These notes report only estimates from a machine-learned model of what the named methods would give, not calculations or measurements. Some random noise has been added.

[surrogate HSE06] The trap binding energy (last interstitial only, all species neutral, positive if trapped) for an extra boron atom between lattice sites held at the vacancy-dopant cluster S3V in diamond cubic Si is about 1.91 eV.
If you need the binding energy for neutral defects (positive means attraction) for a complex of the O interstitial and substitutional Ta on the Si site in zinc blende Si0.5Ge0.5 (ordered alloy), surrogate HSE06 gives about 1.75 eV.
For the stepwise interstitial binding energy of one aluminum atom in an interstitial position attached to the dopant-decorated vacancy Al2V in silicon (remark: all defects neutral), surrogate HSE06 yields 3.71 eV.
Surrogate HSE06 predicts the pairing energy (energy cost of separating the pair) for neutral defects for a complex of a S vacancy defect and Cl replacing S in 2H-WS2 (P63/mmc, no. 194) to be 0.7 eV.
[surrogate HSE06] The binding energy of the complex (energy released on pairing) for neutral defects for the C_O–Zr_Sn center in α-SnO is about 0.65 eV.
Turning to a single sodium interstitial bound to a vacancy with four Bi on neighbouring lattice sites in Ge, the surrogate HSE06 trap binding energy (last interstitial only, all species neutral, positive if trapped) amounts to 0.8 eV.
For reference, the surrogate r2SCAN interfacial segregation energy (energy at the preferred interface site, taking the semiconductor interior as zero) for the molybdenum interstitial at the ScRu (relaxed from COD 1523180)/Si (111) interface (remark: an idealized interface) is -2.73 eV.
The interface segregation energy (referenced to the dopant inside the semiconductor, negative if the best interface site attracts it) for the cobalt interstitial at the interface between ScRh3 and Si (001) (remark: an idealized interface), according to surrogate r2SCAN, is -2.08 eV.
For a defect pair of a hydrogen interstitial and oxygen-site bromine in hexagonal lanthanum oxide, the pair binding energy (neutral defects, isolated defects minus complex) expected from surrogate HSE06 is 0.2 eV.
The surrogate HSE06 data give the E_b (positive means attraction) for neutral pair from neutral constituents for the ruthenium–indium complex (RuHf–InHf) in ferroelectric orthorhombic HfO₂ as 1.1 eV.
